Neural-network predictions:

crystal & symmetry & method & ωp [eV] \\
\hline
iron aluminum germanide (FeAlGe₂) & P3̄m1, No. 164 & ML-r²SCAN & 3.8 \\
MgZnSnAu2S3 & P3m1 & ML-r2SCAN+rVV10 & 2.0 \\
niobium chromium silicide (Nb₂Cr₄Si₅) & Ibam, No. 72 & ML-r²SCAN & 1.7 \\
ScNiRhCu & Pmmm & ML-r²SCAN & 4.3 \\
SrTa₃Fe₆Ru₃ intermetallic & P4mm, No. 99 & ML-r²SCAN & 2.5 \\
Ca2Y2Mg2Zn8Pt3Au3 & I4/mmm & ML-r²SCAN & 4.4 \\
La2Pt2Ta & P4/mbm & ML-r2SCAN+rVV10 & 3.4 \\
CaIrAl₅ intermetallic & P4/mmm, No. 123 & ML-r2SCAN+rVV10 & 4.8 \\